Rough figures, taken from calculations and perturbed at random

monoclinic HfO2, complex of a Ta_Hf substitution and Zr on the Hf site | approximate HSE06 | binding energy of the pair in charge state 0: 0.27 eV